# Estimates from a network trained on simulations for known or invented materials (not simulated directly)

We ran ML-DFT (r2SCAN) on Ge in Cu at 800 K and found that its GB segregation free energy is -0.38 eV. When Al with Mo in solid solution (700 K) is calculated with ML-DFT (r2SCAN), the GB segregation free energy is -0.34 eV. We ran ML-DFT (r2SCAN) on Ru-doped hcp-Co at 850 K and found that its GB segregation free energy is -0.20 eV. When Cu with Re in solid solution (650 K) is calculated with ML-DFT (r2SCAN), the GB segregation free energy is -0.26 eV. We ran ML-DFT (r2SCAN) on Nb in Ni at 750 K and found that its GB segregation free energy is -0.61 eV. We ran ML-DFT (r2SCAN) on S in Ru at 600 K and found that its GB segregation free energy is -1.67 eV. When Nb in Pt at 650 K is calculated with ML-DFT (r2SCAN), the GB segregation free energy is -0.06 eV. We ran ML-DFT (r2SCAN) on W with Ge in solid solution (600 K) and found that its GB segregation free energy is -1.51 eV. When Al with Te in solid solution (400 K) is calculated with ML-DFT (r2SCAN), the GB segregation free energy is -1.10 eV. We ran ML-DFT (r2SCAN) on Ni with Tc in solid solution (450 K) and found that its GB segregation free energy is -0.23 eV. When Cu with Tl in solid solution (500 K) is calculated with ML-DFT (r2SCAN), the GB segregation free energy is -0.75 eV. When Cr in Ag at 800 K is calculated with ML-DFT (r2SCAN), the GB segregation free energy is -0.03 eV. We ran ML-DFT (r2SCAN) on W with Hg in solid solution (900 K) and found that its GB segregation free energy is -1.72 eV. When Co with O in solid solution (600 K) is calculated with ML-DFT (r2SCAN), the GB segregation free energy is -1.03 eV. We ran ML-DFT (r2SCAN) on Cr in Cu at 750 K and found that its GB segregation free energy is -0.30 eV. We ran ML-DFT (r2SCAN) on Ir with In in solid solution (600 K) and found that its GB segregation free energy is -0.80 eV. When Ni with C in solid solution (600 K) is calculated with ML-DFT (r2SCAN), the GB segregation free energy is -0.81 eV. When Al with Na in solid solution (850 K) is calculated with ML-DFT (r2SCAN), the GB segregation free energy is -0.76 eV. When Ca in Co at 800 K is calculated with ML-DFT (r2SCAN), the GB segregation free energy is -1.47 eV. When Al with Pd in solid solution (750 K) is calculated with ML-DFT (r2SCAN), the GB segregation free energy is -0.37 eV. We ran ML-DFT (r2SCAN) on O in Ag at 400 K and found that its GB segregation free energy is -0.42 eV. When Ag with Na in solid solution (550 K) is calculated with ML-DFT (r2SCAN), the GB segregation free energy is -0.26 eV. We ran ML-DFT (r2SCAN) on H-doped hcp-Co at 800 K and found that its GB segregation free energy is -0.17 eV. We ran ML-DFT (r2SCAN) on Be in Ir at 800 K and found that its GB segregation free energy is -0.66 eV. We ran ML-DFT (r2SCAN) on Zr-doped hcp-Co at 700 K and found that its GB segregation free energy is -0.89 eV. When Cu with Ti in solid solution (700 K) is calculated with ML-DFT (r2SCAN), the GB segregation free energy is -0.43 eV. When Al with S in solid solution (550 K) is calculated with ML-DFT (r2SCAN), the GB segregation free energy is -1.06 eV. We ran ML-DFT (r2SCAN) on Cu with Rh in solid solution (700 K) and found that its GB segregation free energy is -0.13 eV. We ran ML-DFT (r2SCAN) on Ag with Tl in solid solution (550 K) and found that its GB segregation free energy is -0.25 eV. When Au with O in solid solution (700 K) is calculated with ML-DFT (r2SCAN), the GB segregation free energy is -0.36 eV. We ran ML-DFT (r2SCAN) on Al with P in solid solution (750 K) and found that its GB segregation free energy is -0.57 eV. When Cu with Re in solid solution (450 K) is calculated with ML-DFT (r2SCAN), the GB segregation free energy is -0.27 eV.